Estimates for ideal, clean interfaces

We ran ML-predicted r2SCAN+rVV10 on the cubic NiO (100)/cubic NaBr (100) interface and found that its W_sep is 0.4 J m⁻². We ran ML-predicted r2SCAN+rVV10 on the cubic Nb (100)/cubic Co₂FeAl (110) interface and found that its W_sep is 4.1 J m⁻². When the TaN (101̄1) (P6̄2m)/rhombohedral HgIn (011̄2) interface is calculated with ML-predicted r2SCAN+rVV10, the W_sep is 1.6 J m⁻². When the tetragonal Tb₂O₂Te (102)/rhombohedral NaInSe₂ (011̄2) interface is calculated with ML-predicted r2SCAN+rVV10, the W_sep is 0.6 J m⁻². When the tetragonal NbGa₃ (112)/monoclinic TaSb₂ (101̄) interface is calculated with ML-predicted r2SCAN+rVV10, the W_sep is 1.4 J m⁻². We ran ML-predicted r2SCAN+rVV10 on the rhombohedral LaCuO₃ (101̄4)/monoclinic Ca₃WO₆ (010) interface (remark: this method failed a lab check: work of separation) and found that its W_sep is 2.4 J m⁻². We ran ML-predicted r2SCAN+rVV10 on the cubic HfMo₂ (110)/tetragonal Mo₂B (101) interface and found that its W_sep is 6 J m⁻². When Fm-3m Pt(110) on Pnma CaSnO3(010) is calculated with ML-predicted r2SCAN+rVV10 (remark: this method failed a lab check: work of separation), the W_sep is 1.9 J m⁻².